Machine-learning estimates, not calculations

Li(110) on top of corundum-type In2O3(01−12); ML-r2SCAN+rVV10 (remark: this method failed a lab check: a work of adhesion's change between two substrates); work of interfacial separation per unit area: 2.32 J m-2
La(0001) [P63/mmc] on ZrS2(0001) [P-3m1]; ML-r2SCAN+rVV10 (remark: this method failed a lab check: work of separation); interface separation energy: 2.34 J m-2